Surrogate-model predictions

[surrogate r²SCAN+rVV10] LiF(110)/Os(0001) interface (remark: this method failed a lab check: a work of adhesion's change between two substrates): work of separation W_sep = 0.7 J/m²
[surrogate r²SCAN+rVV10] Immm CsS(101) on F-43m InAs(110): work of separation W_sep = 0.48 J/m²
[surrogate r²SCAN+rVV10] tetragonal Ti3Ge(101) on top of tetragonal SrCu2O2(100) (remark: this method failed a lab check: work of separation): work of separation W_sep = 2.62 J/m²
[surrogate r²SCAN+rVV10] hexagonal YCo5(10-10) on top of cubic GaP(100) (remark: this method failed a lab check: work of separation): work of separation W_sep = 3.32 J/m²
[surrogate r²SCAN+rVV10] cubic Cu(100) on top of cubic Li3Sb(111) (remark: this method failed a lab check: work of separation): work of separation W_sep = 1.31 J/m²
[surrogate r²SCAN+rVV10] LiGaO2(100)/Pt(111) interface (remark: this method failed a lab check: a work of adhesion's change between two substrates): work of separation W_sep = 2 J/m²
[surrogate r²SCAN+rVV10] cubic FeRh(110) on top of cubic ScNi2(110): work of separation W_sep = 4.05 J/m²
[surrogate r²SCAN+rVV10] trigonal SnS2(0001) on top of monoclinic BiVO4(110): work of separation W_sep = 0.25 J/m²
[surrogate r²SCAN+rVV10] cubic Au(100) on top of cubic TbZn(100): work of separation W_sep = 3.36 J/m²
[surrogate r²SCAN+rVV10] monoclinic NdNbO4(010) on top of tetragonal Ba2ZnN2(101): work of separation W_sep = 0.63 J/m²
[surrogate r²SCAN+rVV10] cubic LaS(100) on top of cubic Nb(100): work of separation W_sep = 1.91 J/m²
[surrogate r²SCAN+rVV10] cubic YbIn(110) on top of tetragonal NbAs(103): work of separation W_sep = 1.87 J/m²